Read every value below as a machine-learned estimate of what the stated method would give, not as a calculation or measurement. Some random noise has been added.

Estimated segregation energy (negative when the best interface site is more stable than a site inside the semiconductor) for a single vanadium interstitial at the plane of contact between W and SiGe(110) (remark: an idealized interface) (ML-r2SCAN): about -2.66 eV.
If ML-HSE06 is used for the Co-on-Sc substitution immediately neighbouring Au at a site normally held by Sc in bixbyite Sc2O3, the resulting neutral complex binding energy is 0.31 eV.
ML-HSE06 puts the defect binding energy (pair and separate parts all uncharged, positive means bound) for the Sc-on-Si substitution next to the F_O substitutional defect in SiO2 (P3221) at about 6.7 eV.
We report the ML-HSE06 sequential binding energy (energy with which the preformed neutral cluster holds one further neutral interstitial) for Li at an interstitial site held at a vacancy whose nearest neighbours include four Sb in germanium as 1.0 eV.
For the S_i defect at the Ni5Ga3 (relaxed from COD 1523251)/Si(111) interface (remark: an idealized interface), we find the ML-r2SCAN bulk-to-interface segregation energy to be -2.34 eV.
For reference, the ML-HSE06 stepwise interstitial binding energy for the defect in germanium made by adding Pt at an interstitial site to a vacancy with one Sb on neighbouring lattice sites (remark: all defects neutral) is about 3.7 eV.
Applied to Au at an interstitial site immediately neighbouring the Ti interstitial in silicon, ML-HSE06 gives the binding energy (drop in energy from two distant neutral defects to one neutral pair) as 0.6 eV.
ML-HSE06 puts the pair binding energy (neutral charge states, negative if unbound) for the Ge-on-Zn substitution adjacent to a vacancy left by a missing Zn atom in ZnTe at 3.1 eV.
